Estimated by a model fitted to DFT

hexagonal La2O3 [P-3m1], interstitial H next to interstitial Mn by estimated HSE06 -> complex binding energy (isolated defects minus complex) for H_i (q = -1) + Mn_i (q = 0) -> (H_i-Mn_i) (q = -1) 0.29 eV
hexagonal gallium nitride, nearest-neighbor Fe_Ga–K_i pair by estimated HSE06 -> complex binding energy (isolated defects minus complex) for Fe_Ga (q = 0) + K_i (q = +1) -> (Fe_Ga-K_i) (q = +1) 0.11 eV
zinc-blende boron arsenide, nearest-neighbor As_B–Mn_i pair by surrogate HSE06 -> complex binding energy (isolated defects minus complex) for As_B (q = 0) + Mn_i (q = 0) -> (As_B-Mn_i) (q = 0) 0.68 eV
zinc-blende Si0.5Ge0.5 [F-43m], nearest-neighbor Au_Si–B_Ge pair, ordered alloy structure by ML-HSE06 -> complex binding energy (isolated defects minus complex) for Fermi level in the middle of the gap -0.15 eV
4H-silicon carbide, nearest-neighbor P_C–Pt_C pair by ML-estimated HSE06 -> complex binding energy (isolated defects minus complex) for P_C (q = +1) + Pt_C (q = +1) -> (P_C-Pt_C) (q = +2) -0.27 eV
zinc-blende InP [F-43m], B on In's site next to Na on In's site by surrogate HSE06 -> complex binding energy (isolated defects minus complex) for B_In (q = 0) + Na_In (q = 0) -> (B_In-Na_In) (q = 0) 0.43 eV
α-alumina, nearest-neighbor Li_Al–Mo_Al pair by surrogate HSE06 -> complex binding energy (isolated defects minus complex) for neutral pair from neutral constituents 6.48 eV
diamond (carbon), nearest-neighbor Be_C–In_C pair by ML-HSE06 -> complex binding energy (isolated defects minus complex) for Be_C (q = -1) + In_C (q = -1) -> (Be_C-In_C) (q = -2) 1.19 eV
α-quartz germanium dioxide [P3_121], nearest-neighbor C_Ge–In_Ge pair by ML-predicted HSE06 -> complex binding energy (isolated defects minus complex) for C_Ge (q = 0) + In_Ge (q = 0) -> (C_Ge-In_Ge) (q = 0) 1.13 eV
alpha-quartz SiO2 [P3221], interstitial H next to interstitial Li by ML-estimated HSE06 -> complex binding energy (isolated defects minus complex) for Fermi level at the conduction band minimum -0.13 eV
c-silicon, nearest-neighbor K_i–Na_i pair by estimated HSE06 -> complex binding energy (isolated defects minus complex) for K_i (q = +1) + Na_i (q = +1) -> (K_i-Na_i) (q = +2) -0.27 eV
m-hafnium oxide, nearest-neighbor Ba_Hf–Sr_Hf pair by ML-estimated HSE06 -> complex binding energy (isolated defects minus complex) for Fermi level at the conduction band minimum -0.38 eV
3C-gallium phosphide, nearest-neighbor F_P–Cu_i pair by estimated HSE06 -> complex binding energy (isolated defects minus complex) for Fermi level in the middle of the gap 0.86 eV
CuAu-I ordered In0.5Ga0.5As, nearest-neighbor Al_In–Be_In pair, ordered alloy structure by ML-predicted HSE06 -> complex binding energy (isolated defects minus complex) for neutral pair from neutral constituents -0.07 eV
cubic scandium oxide, nearest-neighbor B_Sc–B_Sc pair by ML-predicted HSE06 -> complex binding energy (isolated defects minus complex) for B_Sc (q = +1) + B_Sc (q = +1) -> (B_Sc-B_Sc) (q = +2) 1.18 eV
β-gallium oxide, nearest-neighbor V_Ga–C_i pair by ML-HSE06 -> complex binding energy (isolated defects minus complex) for Fermi level at the conduction band minimum 2.08 eV